Machine-learning estimates, not calculations

Task: estimate the ML-HSE06 result for the Cu_i-Cu_i pair in α-Al2O3 (remark: shallow levels aren't counted).
Answer: +5/+4 ionization level above the VBM 0.22 eV

Q: What does estimated HSE06 give for silver substituting for zirconium paired with a nitrogen atom occupying an oxygen site in monoclinic ZrO2?
A: The binding energy of the complex formed via Ag_Zr(0) + N_O(+4) → Ag_Zr–N_O(+4) is 2.72 eV.

Q: What does surrogate HSE06 give for a complex of Ga substituting for In and Lu at a Ga site in crystalline InGaZnO4, with Ga and Zn ordered in rows?
A: The binding energy with the Fermi level at the conduction band's bottom is 0.11 eV.

Q: What does ML-predicted HSE06 give for N on O's site next to Sb on Mg's site in MgO [Fm-3m]?
A: The binding energy (positive if they attract) (N_O(-1) + Sb_Mg(0) → N_O–Sb_Mg(-1)) is 0.72 eV.

Q: What does surrogate HSE06 give for the Ga_C-C_i complex in C [Fd-3m] (remark: shallow levels aren't counted)?
A: The -1/-2 level relative to the VBM is 4.3 eV.

Q: What does ML-HSE06 give for a nearest-neighbor pair of substitutional N on the S sublattice and a Ca_Mo substitution in bulk 2H-MoS2?
A: The E_B (neutral) is 0.9 eV.

Q: What does surrogate r2SCAN give for interstitial vanadium diffusion in InP (net charge +4)?
A: The migration barrier is 1.84 eV.

Q: What does ML-estimated HSE06 give for one Ti atom in place of a host La atom and a single Li atom replacing La side by side in A-type La2O3?
A: The binding energy (positive if they attract) (between neutral defects) is 2.88 eV.